ML estimates for known or invented materials:

crystal; space group; functional; Abbe value
BAsO3; P-1; ML-r2SCAN+rVV10 shifted to the HSE06 gap; 40
FeNiSr6O8; Pmmm; ML-r2SCAN+U shifted to the HSE06 gap; 18
C2H6BrNO4Se2; P2_1/c; ML-r2SCAN+rVV10 shifted to the HSE06 gap; 29
NiCaF4; Cmc2_1; ML-r2SCAN+U shifted to the HSE06 gap; 77
(H3Se)AsF6; P-1; ML-r2SCAN+rVV10 shifted to the HSE06 gap; 31
Zn2GaSbS12H12; P-3; ML-r2SCAN+rVV10 shifted to the HSE06 gap; 14
ZrGa5Y3O14; P321; ML-r2SCAN shifted to the HSE06 gap; 44
SnMnTl2Cl6; R3; ML-r2SCAN+U shifted to the HSE06 gap; 16
Sn5K8O5Zn; P2_1/c; ML-r2SCAN+rVV10 shifted to the HSE06 gap; 5.4
MnMg14CaO16; Pmma; ML-r2SCAN+U shifted to the HSE06 gap; 56
C10H22O4; P2_1/c; ML-r2SCAN+rVV10 shifted to the HSE06 gap; 80
Ga2AlSc3O9; P2_1; ML-r2SCAN shifted to the HSE06 gap; 45
SnAl2OBr6; P2_1/c; ML-r2SCAN+rVV10 shifted to the HSE06 gap; 21
Ge6H8N4O6Se2; C2/c; ML-r2SCAN+rVV10 shifted to the HSE06 gap; 24
ZnLiNa3TeO6; C2; ML-r2SCAN shifted to the HSE06 gap; 45
Rb5Ga3Te7; C2/m; ML-r2SCAN+rVV10 shifted to the HSE06 gap; 7